Surrogate-model predictions

With estimated r²SCAN+rVV10, we obtain for Se(10-10) (P3_121) on a LiCoO2(0001) (R-3m) substrate a separation work of 0.6 J m⁻².
Calculations on Fd-3m ZnRh2O4(100) on Cmce Ba2PdF6(100) with estimated r²SCAN+rVV10 yield a separation work of 1.5 J m⁻².
Calculations on I41md NbAs(101) on P63/mmc PtSn(10-11) with estimated r²SCAN+rVV10 yield a separation work of 2.4 J m⁻².
Calculations on CuAu(110) (P4/mmm) on a NbAs(001) (I4_1md) substrate with estimated r²SCAN+rVV10 yield a separation work of 3.7 J m⁻².